Estimates, from a fitted model

Columns: ML-estimated temperature of fusion [kelvins]; ML-estimated room-temperature thermal conductivity [W/m·K]; ML-estimated Debye temperature [K]; ML-estimated volume per atom V₀ [Å³]; ML-estimated coefficient of linear thermal expansion [10⁻⁶/K]
DyK$_2$ 610 20.4 106 58.2 42.9
ZnCo 1300 43.7 401 12.38 14.5
K$_{0.49}$Cs$_{0.51}$Cl 920 1.36 175 35.0 40.4
Yb3Rh 1000 4.47 131 27.8 18.4
K3PrF6 1300 1.57 283 18.85 27.1
MnGaInS$_4$ 1400 2.73 267 23.2 7.5
Mg$_2$In 730 59 230 22.8 25.1
CdCuAs 1000 7.3 216 18.01 18.3
SbSeOF5 550 1.14 202 15.98 25.4
LiBrO$_3$ 570 1.43 322 13.27 43.2
PrO0.9216N0.0384 2400 19.5 348 16.74 12.0
GePd5 1400 24.6 270 14.68 13.0
In$_2$Cu 690 108 227 19.85 21.1
Ag$_2$BaAlF$_7$ 990 0.84 282 14.21 19.1
PbCd$_3$F$_8$ 1200 1.37 287 14.00 20.7
GdYPd$_3$S$_5$ 1500 3.10 264 18.83 12.3
FeAgF$_4$ 880 1.75 283 13.30 13.3
InCl3 680 1.69 166 26.5 29.6
Si$_2$Bi 860 14.0 247 23.7 8.8
Rb₃PrF₆ 1300 1.10 220 21.4 25.0
Cs$_3$CeBr$_6$ 980 0.53 118 43.6 29.0
LuRh$_3$ 2000 36.4 308 15.84 10.9
RbSe2 710 0.65 144 33.9 34.2
La$_3$InO$_6$ 2300 3.36 355 16.39 10.1